ML-HSE06 + spin-orbit coupling gives ZnTe/In0.8125Ga0.1875As0.8125Sb0.1875 on ZnTe(001) (remark: this method failed a lab check) a valence band offset (ZnTe relative to In₀.₈₁₂₅Ga₀.₁₈₇₅As₀.₈₁₂₅Sb₀.₁₈₇₅) of -0.26 eV. ML-HSE06 + spin-orbit coupling predicts that Ge/In₀.₂₅Al₀.₆₈₇₅Ga₀.₀₆₂₅P, (001) orientation, at the in-plane lattice constant of GaAs (remark: this method failed a lab check) has a valence band offset (Ge relative to In₀.₂₅Al₀.₆₈₇₅Ga₀.₀₆₂₅P) of 1.39 eV.